Surrogate-model predictions for materials that may not exist:

With ML-r2SCAN, we obtain for a neutral V_N center in Y3Ta2N6 in I4/mmm (N-rich) a formation energy of 3.25 eV.

Calculations on a neutral Sc vacancy in CsMgScS3 in Cmcm (Sc-rich) with ML-r2SCAN+rVV10 yield a formation energy of 9.06 eV.

Calculations on a neutral V_Te center in AgCdBeInTe4 in I-4 (Te-rich) with ML-r2SCAN yield a formation energy of 2.23 eV.

Calculations on a neutral Zn vacancy in Mg3Zn6In5 in I4/mmm (Zn-rich) with ML-r2SCAN yield a formation energy of -0.07 eV.

Calculations on a neutral Ca vacancy in Ca5Si4 in C2/m (Ca-rich) with ML-r2SCAN yield a formation energy of 1.75 eV.

Calculations on a neutral V_Ta center in TaMoS4 in R3m (Ta-rich) with ML-r2SCAN+rVV10 yield a formation energy of 6.16 eV.

Calculations on a neutral Ti vacancy in HfTiSnO6 in P42nm (Ti-rich) with ML-r2SCAN yield a formation energy of 15.77 eV.

Calculations on a neutral V_Be center in BeSiSb2 in R-3 (Be-rich) with ML-r2SCAN yield a formation energy of 1.45 eV.

With ML-r2SCAN+rVV10, we obtain for a neutral V_Tl center in RbTlI4 in I4mm (Tl-rich) a formation energy of 2.13 eV.

With ML-r2SCAN, we obtain for a neutral V_Zn center in NiZn2O3 in Cmc21 (Zn-rich) a formation energy of 5.01 eV.

With ML-r2SCAN, we obtain for a neutral Se vacancy in Li7YSe2 in Immm (Se-rich) a formation energy of 4.60 eV.

Calculations on a neutral V_Pt center in La2Pt in Pnma (Pt-rich) with ML-r2SCAN yield a formation energy of 3.44 eV.

Calculations on a neutral V_Ga center in Mg4InGa15 in P4/mmm (Ga-rich) with ML-r2SCAN yield a formation energy of -0.13 eV.

With ML-r2SCAN+rVV10, we obtain for a neutral Ag vacancy in Ag2Al2TeSe3 in C2 (Ag-rich) a formation energy of 0.72 eV.

With ML-r2SCAN, we obtain for a neutral V_Ru center in Ru9Ga7Sb8 in Fm-3m (Ru-rich) a formation energy of 0.11 eV.

Calculations on a neutral V_Co center in DyCo4In in F-43m (Co-rich) with ML-r2SCAN yield a formation energy of 0.64 eV.